{"compound": "melt-quenched amorphous Si₀.₆₇Ti₀.₃₃O₁.₀₆₃N₀.₆₂₄", "method": "an ML model of a learned potential", "density [g/cm³]": 3.07}
{"compound": "a-HfO₂ with a Zn₃Cd overlayer", "method": "ML-DFT-r2SCAN", "remark": "a learned potential made the glass; this method failed a lab check", "effective work function [eV]": 3.77}
{"compound": "orthorhombic Al₂Te₂S", "space_group": "No. 44", "system": "neutral V_{Al}, aluminum chemical potential at its upper limit", "method": "ML-r2SCAN+rVV10", "defect formation energy [eV]": 3.89}
{"compound": "orthorhombic Y₃O₄Br", "space_group": "No. 63", "system": "As_{O}", "method": "ML-r2SCAN with HSE06 band edges", "remark": "further charges may be stable", "transition level above valence band (+1/0) [eV]": 2.88}